Surrogate-model predictions for possibly hypothetical materials:

[ML-r²SCAN] Gd3Si5 on BP(001): specific interface energy γi = 0.6 J/m²
[an ML model of the study of a defect (r²SCAN, against HSE06's band edges, with one trapped carrier's self-interaction removed)] MgPH (C2), Na on Mg's site (remark: further charges may be stable): defect formation energy (DFE) with EF at the center of the band gap, under defect-favoring growth conditions = 0.6 eV
[ML-r²SCAN+rVV10] a-(SnO₂)₀.₇₀₇(Al₂O₃)₀.₁₀₅(WO₃)₀.₁₈₈ (remark: a learned potential made the glass): energy of formation = -2.1 eV/atom
[ML-r²SCAN+rVV10] a-Ge₅Sb₁₅Se₈₀ (remark: a learned potential made the glass): E-modulus = 15 GPa
[ML-r²SCAN] NbP (R3m): plasma frequency = 1.7 eV
[ML-r²SCAN] SnBa₃Te₄ (Pmm2), (001) face: ionization energy = 4.3 eV
[ML-r²SCAN] Sr2Pt3ZnSi4 (P-4m2), neutral Zn vacancy, Zn-rich: E_f = 1.0 eV
[ML-r²SCAN+rVV10] calcium titanate (001) (orthorhombic perovskite type)–thallium (0001) interface (remark: this method failed a lab check): interfacial work of separation = 0.5 J/m²
[ML-r²SCAN] Ir₂OsLi (Imm2), (101) face: E_vac − EF = 4.3 eV
[ML-r²SCAN] In₄ScLa₃S₁₂ (Pnma), (112) face: ionization energy = 5.9 eV
[ML-r²SCAN with HSE06 band edges] platinum monobismuthide/silicon (110) Schottky junction (remark: this method failed a lab check): n-SBH = 0.7 eV
[ML-r²SCAN] TaZr₅C₆ (C2/m), interchange of one Zr atom and one Ta atom, charge: 0: energy cost of swapping two nearby atoms = 0.1 eV
[ML-r²SCAN] Ga₃AgMg₄ (Pmma), (001) face: E_surf = 0.7 J/m²
[ML-r²SCAN+U] Y3Mn2TaO9 (C2/m): conduction-band effective mass = 1.7 mₑ
[ML-HSE] K4TeMo4O15 (P-3): estimated band gap = 3.3 eV
[ML-r²SCAN+D3] a-Ga₂₄Sb₃₅Se₄₁ (remark: a learned potential made the glass): estimated Eg excluding tail states = 1.4 eV
[ML-r²SCAN] titanium/SiGe (110) Schottky junction: specific interface energy γi = -1.3 J/m²
[ML-r²SCAN] Mg2CuGa4 (P4/mmm), (110) surface: E_vac − EF = 4.0 eV
[ML-HSE06+SOC] In₀.₈₁₂₅Al₀.₁₂₅Ga₀.₀₆₂₅As/In₀.₃₁₂₅Ga₀.₆₈₇₅As₀.₈₇₅Sb₀.₁₂₅ heterojunction, pseudomorphic on GaAs₀.₁₂₅Sb₀.₈₇₅(001) (remark: this method failed a lab check): valence band offset Ev(In₀.₈₁₂₅Al₀.₁₂₅Ga₀.₀₆₂₅As) − Ev(In₀.₃₁₂₅Ga₀.₆₈₇₅As₀.₈₇₅Sb₀.₁₂₅) = -0.3 eV
[ML-r²SCAN+rVV10] a-(Bi₂O₃)₀.₈₄(P₂O₅)₀.₁₆ (remark: a learned potential made the glass): energy of formation = -1.6 eV/atom
[ML-G0W0 with spin-orbit coupling] AlTlAsS (P6₃mc): estimated band gap = 0.8 eV
[ML-r²SCAN+U+rVV10] InMnBr₂F (P2₁/m): mh* = 1.7 mₑ
[ML-r²SCAN+rVV10] zirconium silicon sulfide contact to single-layer bismuth selenide: energy per unit area to separate the interface into unrelaxed slabs = 0.3 J/m²
[ML-HSE] CdYKTe₃ (Cmcm), (010) face, from the bulk band edges: ionization energy = 3.6 eV